Note: every value here is a machine-learned estimate of the named method's result; none was calculated or measured. Some random noise has been added.

Our ML-predicted HSE06 estimate of the neutral complex binding energy for a defect pair in θ-Al2O3 with P on the O sublattice next to the Zr_i defect is 5.4 eV.
Result for the 1NN complex of the B_In substitutional defect with an interstitial Pd atom in In2O3 (Ia-3), ML-predicted HSE06 level, binding energy (cost of moving the two defects far apart, all species neutral): 2.19 eV.
In ML-predicted HSE06, the binding energy (separated minus paired, all defects neutral) associated with Mn on the Zn sublattice in the first coordination shell of the Ag_i defect in ZnSe (F-43m) is about 0.8 eV.
Within the ML-predicted HSE06 approximation, the neutral-pair binding energy (positive when the pair is more stable than its separate neutral parts) for Bi on the As sublattice and Te substituting for As in adjacent positions in the zinc-blende BAs lattice takes the value 0.39 eV.
Turning to zinc-blende ZnTe with Ru substituting for Zn sitting right next to a vacancy on the Te sublattice, the ML-predicted HSE06 pair dissociation energy (energy needed to split the neutral pair into isolated neutral defects) amounts to 0.5 eV.
Using ML-predicted HSE06, we find that the pair binding strength (energy by which the neutral pair lies below its separate neutral constituents) for the nearest-neighbour configuration of Zn substituting for Hf and H at a site normally held by O in HfSiO4 is about 2.72 eV.
For reference, the ML-predicted HSE06 pair stabilization energy (energy saved by combining two neutral defects into a neutral complex) for an adsorbed W atom adjacent to an extra Au atom on the monolayer in monolayer WS2 is about 1.4 eV.
